A fitted model's guesses for known or invented materials (not first-principles results)

Crystal  Space group  System  Functional  Remark  Result
a-Hf₀.₉₄Sr₀.₀₆O₁.₀₃N₀.₆₁  -  -  ML-r2SCAN+rVV10  a learned potential made the glass  formation energy per atom (E_form) -2.94 eV atom⁻¹
SrNdSbS₄  Pnma  -  ML-r2SCAN+rVV10  -  effective mass of holes 1.02 m_0
Sm₄Gd₆Ta₅O₂₅  Pnma  -  ML-DD-RSH-CAM  4f levels left out  predicted bandgap 1.69 eV
SnTi₃O₈  Immm  (010) slab  ML-DFT-r2SCAN  -  VBM depth below vacuum 7.83 eV
Be4Zn6Cd2Te9Se3  P1  -  ML-r2SCAN+rVV10  -  effective mass of holes 0.54 m_0
P6/mmm SrPd₅ (0001)/R-3c Ga₂O₃ (0001) Schottky contact, fit 2  -  -  ML-r2SCAN+rVV10 with HSE06 band edges  this method failed a lab check  ΦBn 1.35 eV
Sc₄C₃  R-3m  -  ML-DFT-r2SCAN  -  lattice contribution to the thermal conductivity at room temperature (directional average, single isotope per element, r2SCAN + BTE) 13.9 W m⁻¹ K⁻¹
Bi (01-12)/monolayer Sb₂Te₃ contact  -  -  ML-r2SCAN+rVV10 with HSE06 band edges  this method failed a lab check  ΦBn -0.15 eV
MgNb₄O₁₁  P6₃22  -  ML-DFT-r2SCAN  -  predicted bandgap 3.20 eV
YAl₃Te₂  Im-3m  -  ML-PBEsol + SOC  -  electrical resistivity at 300 K 41.2 μΩ·cm
Au₃InBi₂  Cmcm  (310) slab  ML-DFT-r2SCAN  -  work function 4.29 eV
MnS₆F₂  C2/m  -  ML-r2SCAN+rVV10  -  conduction-band effective mass 1.21 m_0
La₂B₈Pd₇Ru₃  R-3m  -  ML-DFT-r2SCAN  -  bulk modulus B 192 GPa
Zn15SnGe16As8P24  P1  -  ML-r2SCANh  -  predicted bandgap 0.73 eV
Ga (010)–K-terminated KMgF₃ (001) interface  -  -  ML-r2SCAN+rVV10 with HSE06 band edges  -  ΦBn 5.61 eV
Co₃Hg  Pnma  -  ML-DFT-r2SCAN  without LO-TO splitting  highest Γ-point phonon frequency 281 cm⁻¹
Sc₄Bi₄O₁₃  P1  (100) slab  ML-r2SCAN+rVV10  -  VBM depth below vacuum 5.36 eV
amorphous Ge24Si10S66  -  -  ML-DFT-HSE06  a learned potential made the glass  predicted energy gap excluding band tails 3.10 eV
HgZn3Te4  I-42m  Te on Zn's site  ML-r2SCAN+rVV10 with HSE06 band edges  further charges may be stable  acceptor ionization energy (0/−1) 1.21 eV
ZrSiS/monolayer MoSSe (Se side down) contact  -  -  ML-r2SCAN+rVV10  -  rigid work of separation 0.30 J m⁻²
ScMoN  P4/nmm  (100) surface  an ML model of the study of adsorption in HSE06+D4 (starting from r2SCAN's structures)  -  adsorption energy ΔE_O calculated with HSE06+D4 -2.75 eV
double perovskite Sr₂YTaO₆  -  W substitutional on Ta, in the growth limit that most favours this defect  ML-r2SCAN with HSE06 band edges  further charges may be stable  formation energy for EF in the middle of the band gap -0.60 eV
Nb  P6₃/mmc  dilute-limit Ru incorporation  ML-DFT-r2SCAN  -  ΔH_sol (elemental solute reference) -0.61 eV
a-Ge₅₃Se₃₇As₁₀  -  -  ML-r2SCAN with HSE06's shift  a learned potential made the glass; this method failed a lab check  predicted Tauc gap energy ET 0.60 eV